formula	space group	theory	incompressibility [GPa]
Ge2Sn2WMoO14	P-1	ML-r2SCAN+rVV10	118